Approximate values from a learned model for known or invented materials

orthorhombic CdSeO3 in Pnma, (100) surface, from the bulk band edges by ML-HSE06 → EA 2.87 eV
orthorhombic RbNpNbO6 in Imma, (110) surface, from the bulk band edges by ML-r2SCAN → EA 4.41 eV
Ge4Te3S in Aem2, (100) surface, from the bulk band edges by ML-HSE06 → EA 3.89 eV
orthorhombic YSbO4 in Cmcm, (101) surface, from the bulk band edges by ML-r2SCAN → EA 4.06 eV
rhombohedral Na4ZnP2 in R-3m, (10-14) surface, from the bulk band edges by ML-r2SCAN+rVV10 → EA 1.90 eV
monoclinic Hf2O(VO4)2 in C2/m, (10-1) surface, from the bulk band edges by ML-r2SCAN → EA 4.83 eV
triclinic Ra6MoWO12 in P1, (101) surface, from the bulk band edges by ML-r2SCAN → EA 1.40 eV
trigonal K4Rb2Br3O3 in P31m, (10-10) surface, from the bulk band edges by ML-HSE06 → EA 1.37 eV
orthorhombic MgVSiO4 in Cmcm, (110) surface, from the bulk band edges by ML-r2SCAN → EA 1.33 eV
tetragonal As2O3 in P4_2/n, (110) surface, from the bulk band edges by ML-r2SCAN → EA 2.41 eV
monoclinic Rb2MoO3S in C2/m, (100) surface, from the bulk band edges by ML-r2SCAN → EA 1.28 eV
rhombohedral CdTi2O2N2 in R3c, (11-20) surface, from the bulk band edges by ML-HSE06 → EA 3.25 eV
rhombohedral TlInO2 in R-3m, (01-15) surface, from the bulk band edges by ML-r2SCAN → EA 3.78 eV
rhombohedral Ce3N4 in R-3m, (01-15) surface, from the bulk band edges by ML-HSE06 → EA 2.31 eV
Y4N2Se2S in C2/m, (20-1) surface, from the bulk band edges by ML-HSE06 → EA 3.44 eV
tetragonal CuAlSiTe4 in I-4, (102) surface, from the bulk band edges by ML-r2SCAN+rVV10 → EA 4.32 eV
cubic Na3AsS4 in I-43m, (100) surface, from the bulk band edges by ML-r2SCAN → EA 4.03 eV
tetragonal MoHfGeO6 in P4_2nm, (201) surface, from the bulk band edges by ML-r2SCAN+U → EA 4.59 eV
trigonal Al2Se5O13 in P3, (10-11) surface, from the bulk band edges by ML-r2SCAN+rVV10 → EA 3.42 eV
orthorhombic Rb2WO4 in Pnma, (100) surface, from the bulk band edges by ML-r2SCAN → EA 0.85 eV
monoclinic LiAlSeS in Cc, (11-1) surface, from the bulk band edges by ML-r2SCAN → EA 3.00 eV
monoclinic KRbSnTe2 in Cm, (001) surface, from the bulk band edges by ML-HSE06 → EA 2.19 eV
cubic Cs4Ta2S11 in P2_13, (100) surface, from the bulk band edges by ML-r2SCAN+rVV10 → EA 2.29 eV